| compound | theory | remark | n-type SBH [eV] |
|---|---|---|---|
| orthorhombic Ti$_{9}$Se$_{2}$(010)/cubic InP(110) Schottky contact | ML-r²SCAN+rVV10 with HSE06 band edges | this method failed a lab check | 0.28 |
| R-3m PdCoO2(01-12) on R-3m KNdTe2(10-11), fit 2 | ML-r²SCAN+rVV10 with HSE06 band edges | this method failed a lab check; 4f levels left out | 0.98 |
| hexagonal Hf$_{5}$Ge$_{3}$(10$\bar{1}$0)/trigonal Li$_{2}$CeN$_{2}$(0001) Schottky contact | ML-r²SCAN+rVV10 with HSE06 band edges | this method failed a lab check | 0.61 |
| orthorhombic PtSi(011)/trigonal Ge$_{2}$Sb$_{2}$Te$_{5}$(0001) Schottky contact | ML-r²SCAN+rVV10 with HSE06 band edges | this method failed a lab check | 0.00 |
| orthorhombic Ir$_{2}$Si(010)/tetragonal AgAlSe$_{2}$(101) Schottky contact | ML-r²SCAN+rVV10 with HSE06 band edges | this method failed a lab check | 1.05 |
| Fm-3m Co2MnAl(110) on Pm-3m BaSnO3(100), fit 2 | ML-r²SCAN+rVV10 with HSE06 band edges | this method failed a lab check | -0.44 |
| orthorhombic Co$_{2}$Si(001)/cubic GaN(111)A Schottky contact | ML-r²SCAN+rVV10 with HSE06 band edges | this method failed a lab check | 1.07 |
| CsCl-type TmTl(100)/InSe(0001) [P$\bar{6}$m2] Schottky contact | ML-r²SCAN+rVV10 with HSE06 band edges | this method failed a lab check; 4f levels left out | 0.78 |
| cubic YSe(100)/rock-salt MgO(100) Schottky contact | ML-r²SCAN+rVV10 with HSE06 band edges | this method failed a lab check | 2.47 |
| rutile RuO$_{2}$(100)/TiO$_{2}$(100) [P4$_{2}$/mnm] Schottky contact, coincidence cell 3 | ML-r²SCAN+rVV10 with HSE06 band edges | this method failed a lab check | 1.44 |
| I4/mcm Zr2Ni(101) on R-3m KNdS2(10-14) | ML-r²SCAN+rVV10 with HSE06 band edges | this method failed a lab check; 4f levels left out | 0.38 |
| bcc Nb(110)/zinc-blende ZnTe(110) Schottky contact | ML-r²SCAN+rVV10 with HSE06 band edges | this method failed a lab check | 0.67 |
| cubic Ba$_{3}$SnO(111)/monoclinic MnPS$_{3}$(001) Schottky contact | ML-r²SCAN+rVV10 with HSE06 band edges | this method failed a lab check | 0.80 |
| β-MoTe$_{2}$(001)/BaMoO$_{4}$(100) [I4$_{1}$/amd] Schottky contact | ML-r²SCAN+rVV10 with HSE06 band edges | this method failed a lab check | 1.99 |
| Fm-3m Fe3Si(111) on F-43m BAs(110) | ML-r²SCAN+rVV10 with HSE06 band edges | this method failed a lab check | 1.36 |
| α-Ta(110)/tetragonal AlInP$_{2}$(100) [zincblende (110)] Schottky contact | ML-r²SCAN+rVV10 with HSE06 band edges | this method failed a lab check | 0.74 |